Estimated by a model fitted to DFT

a film of trigonal Cs2PtC2(11-20) on zircon-type CaCrO4(110) was studied in estimated r2SCAN+rVV10, where its interface separation energy equals 0.69 J m⁻².

a film of hexagonal WN(0001) on hexagonal CdSe(10-10) was studied in estimated r2SCAN+rVV10 (remark: this method failed a lab check: work of separation), where its interface separation energy equals 1.98 J m⁻².

a film of tetragonal SnO(001) on orthorhombic Bi2TeO6(010) was studied in estimated r2SCAN+rVV10, where its interface separation energy equals 1.37 J m⁻².

Within estimated r2SCAN+rVV10, a film of trigonal CaMg2Sb2(0001) on rhombohedral RbDyO2(10-11) is found to have an interface separation energy of 0.77 J m⁻².

a film of cubic PbS(110) on cubic CaS(100) was studied in estimated r2SCAN+rVV10, where its interface separation energy equals 0.55 J m⁻².

Within estimated r2SCAN+rVV10, a film of hexagonal MnAs(10-11) on hexagonal Pr(0001) is found to have an interface separation energy of 2.57 J m⁻².

Within estimated r2SCAN+rVV10, a film of rock-salt NdTe(100) on cubic YSe(100) is found to have an interface separation energy of 0.62 J m⁻².

Within estimated r2SCAN+rVV10, Cmcm TiSi2(010) on Pnma PtSi(100) is found to have an interface separation energy of 3.31 J m⁻².

Within estimated r2SCAN+rVV10, R-3m Y2C(0001) on Fd-3m SrPd2(111) is found to have an interface separation energy of 1.83 J m⁻².

a film of β-Ba2TiO4(10-1) on half-Heusler HoNiSb(110) was studied in estimated r2SCAN+rVV10, where its interface separation energy equals 1.37 J m⁻².

Within estimated r2SCAN+rVV10, a film of orthorhombic PdSi(101) on orthorhombic IrGe(101) is found to have an interface separation energy of 3.58 J m⁻².

a film of orthorhombic LaYO3(100) on cubic RbH(110) was studied in estimated r2SCAN+rVV10, where its interface separation energy equals 0.77 J m⁻².

Within estimated r2SCAN+rVV10, a film of half-Heusler YPtSb(110) on cubic BaO(100) is found to have an interface separation energy of 1 J m⁻².

Within estimated r2SCAN+rVV10, a film of orthorhombic CaAg(010) on hexagonal Ti(10-11) is found to have an interface separation energy of 1.99 J m⁻².

a film of tetragonal Nb3Si2(110) on tetragonal Mo3B2(100) was studied in estimated r2SCAN+rVV10, where its interface separation energy equals 4.99 J m⁻².

Within estimated r2SCAN+rVV10, a film of orthorhombic HfSi2(010) on PbFCl-type CaHBr(001) (remark: this method failed a lab check: work of separation) is found to have an interface separation energy of 0.16 J m⁻².

the Hf(0001)/scheelite-type PbWO4(001) interface was studied in estimated r2SCAN+rVV10 (remark: this method failed a lab check: a work of adhesion's change between two substrates), where its work of interfacial separation per unit area equals 2.6 J m⁻².

I4/mcm Co2B(110) on I41md TaP(103) was studied in estimated r2SCAN+rVV10, where its interface separation energy equals 3.82 J m⁻².

R-3 MnTiO3(01-12) on F-43m BeSe(110) was studied in estimated r2SCAN+rVV10, where its interface separation energy equals 1.06 J m⁻².

Within estimated r2SCAN+rVV10, a film of hexagonal Tb(10-10) on B2 VTc(100) is found to have an interface separation energy of 4.09 J m⁻².

a film of β-Mo2N(001) on NaTl-type LiGa(110) was studied in estimated r2SCAN+rVV10, where its interface separation energy equals 2.2 J m⁻².

Within estimated r2SCAN+rVV10, a film of AlB2-type YbSi2(10-11) on cubic Pd3Sn(111) is found to have an interface separation energy of 2.31 J m⁻².

a film of MAX-phase Ti2AlN(0001) on hexagonal Mg(10-11) was studied in estimated r2SCAN+rVV10, where its interface separation energy equals 2.75 J m⁻².

a film of cubic TmAu(100) on zinc-blende ZnTe(110) was studied in estimated r2SCAN+rVV10 (remark: this method failed a lab check: work of separation), where its interface separation energy equals 1.72 J m⁻².